Machine-learning estimates, not calculations

Q: What does ML-predicted r²SCAN+rVV10 give for t-ZrO₂ (001) covered by hexagonal WN (101̄0) (remark: this method failed a lab check: work of separation)?
A: The work per unit area to separate the interface into two free surfaces is 0.7 J/m2.

Task: estimate the ML-predicted r²SCAN+rVV10 result for rhombohedral Ga₃PO₇ (112̄0) covered by face-centered cubic Pt (100) (remark: this method failed a lab check: work of separation).
Answer: work per unit area to separate the interface into two free surfaces 2 J/m2

Q: What does ML-predicted r²SCAN+rVV10 give for cubic CaF₂ (110) covered by orthorhombic SrH₂ (100)?
A: The work per unit area to separate the interface into two free surfaces is 0.8 J/m2.

Task: estimate the ML-predicted r²SCAN+rVV10 result for orthorhombic AlInN₂ (100) [wurtzite (11-20)] covered by full-Heusler Co₂MnAl (100) (remark: this method failed a lab check: work of separation).
Answer: work per unit area to separate the interface into two free surfaces 3 J/m2

Task: estimate the ML-predicted r²SCAN+rVV10 result for cubic CsAu (110) covered by hexagonal SrAgP (101̄4).
Answer: work per unit area to separate the interface into two free surfaces 0.8 J/m2

Q: What does ML-predicted r²SCAN+rVV10 give for cubic GaAs (110) covered by orthorhombic Y₄C₅ (100) (remark: this method failed a lab check: work of separation)?
A: The work per unit area to separate the interface into two free surfaces is 1.1 J/m2.

Q: What does ML-predicted r²SCAN+rVV10 give for tetragonal Pd₄Se (110) covered by L12 VRh₃ (100)?
A: The work per unit area to separate the interface into two free surfaces is 4.6 J/m2.

Task: estimate the ML-predicted r²SCAN+rVV10 result for cubic Pd₃Sn (100) covered by L12 ThRh₃ (100).
Answer: work per unit area to separate the interface into two free surfaces 4.5 J/m2

Task: estimate the ML-predicted r²SCAN+rVV10 result for Fm-3m Cu(110) on P63/mmc MnTe(10-12) (remark: this method failed a lab check: work of separation).
Answer: work per unit area to separate the interface into two free surfaces 1.5 J/m2

Task: estimate the ML-predicted r²SCAN+rVV10 result for Ca (001)/MoSi₂ (110) (remark: this method has passed no lab check, and failed one on pairs that react).
Answer: reversible work per unit area to separate the interface into two free surfaces 2 J/m2

Task: estimate the ML-predicted r²SCAN+rVV10 result for Pnma Sr2Ge(100) on P-31m PbSb2O6(11-20).
Answer: work per unit area to separate the interface into two free surfaces 2.2 J/m2

Q: What does ML-predicted r²SCAN+rVV10 give for cubic Nb₃Pt (110) covered by cubic YZn (110)?
A: The work per unit area to separate the interface into two free surfaces is 3.7 J/m2.

Task: estimate the ML-predicted r²SCAN+rVV10 result for NiAs-type RhTe (101̄0) covered by hexagonal Ti (0001).
Answer: work per unit area to separate the interface into two free surfaces 3.5 J/m2

Task: estimate the ML-predicted r²SCAN+rVV10 result for trigonal SnS₂ (0001) covered by tetragonal MoB (001) (remark: this method failed a lab check: work of separation).
Answer: work per unit area to separate the interface into two free surfaces 1.6 J/m2

Q: What does ML-predicted r²SCAN+rVV10 give for Pnnm RuP2(001) on Fddd Ag2SO4(001)?
A: The work per unit area to separate the interface into two free surfaces is 1.4 J/m2.

Task: estimate the ML-predicted r²SCAN+rVV10 result for trigonal HfTe₂ (0001) covered by tetragonal Fe₂B (101).
Answer: work per unit area to separate the interface into two free surfaces 0.9 J/m2